CsAgS (101) surface (I4/mmm), from the bulk band edges / ML-r²SCAN+rVV10 / ionization energy: 3.61 eV
Cu2ZnGeS4(001)/Bi2MoO6(100) interface / ML-r²SCAN+rVV10 with HSE06 band edges / valence offset (film less substrate): 2.32 eV
RbIO3 (R3m), (11-20) surface, from the bulk band edges / ML-HSE06 / ionization energy: 6.78 eV
ZrGeO$_3$ (R$\bar{3}$), Zr$_{Ge}$ center / ML-r²SCAN with HSE06 band edges (remark: further charges may be stable) / transition level above valence band (0/-1): 2.52 eV
cubic ZnTe (110)/cubic SrF$_2$ (110) / ML-r²SCAN+rVV10 with HSE06 band edges / valence offset (film less substrate): 5.10 eV
Ca$_3$Mg$_2$Tl$_4$Te$_6$Pd$_6$ (P1) / ML-r2SCAN / phonon-limited resistivity at 300 K: 97 μΩ cm
ZnSn (105) surface (Immm) / ML-r2SCAN / work function: 4.20 eV
AlGaS$_3$ (P6$_3$/mmc), Cl$_{S}$ center / ML-HSE06 (remark: further charges may be stable) / transition level above valence band (+1/0): 2.22 eV
Sc3Au4Ga7 (C2/m), (51-2) surface / an ML model of the study of adsorption in HSE06+D4 (starting from r²SCAN's structures) / adsorption energy of CO by HSE06+D4: -1.06 eV
Mn4Ge2CN (P-3m1) / ML-r2SCAN / bulk modulus: 123 GPa
Zr$_3$Fe$_8$Ge (R3m), Ge vacancy hopping, path: the easiest / ML-r²SCAN on a learned potential's paths / migration barrier: 1.62 eV
crystalline Ru3NiN4 on amorphous ZrO2 with 7 O/nm² between them / ML-r2SCAN (remark: a learned potential made the glass; this method failed a lab check) / effective work function: 5.34 eV